# Approximate values from a learned model for materials that may not exist (not simulated directly)

When monoclinic C14S4F8 (P2_1/c) is calculated with ML-r²SCAN+rVV10, the predicted smallest direct band-gap energy E_g,dir is 2.0 eV.